Learned estimates of DFT results for possibly hypothetical materials (not simulated directly)

We ran ML-r²SCAN on monoclinic GdNb3O9(100) (space group C2/m) (from the bulk band edges) and found that its ionization potential (IP) is 6.73 eV.

We ran ML-r²SCAN+rVV10 with HSE06 band edges on In4Te3 (100)/CuGaS2 (101) and found that its valence band offset of In4Te3 with respect to CuGaS2 is 0.72 eV.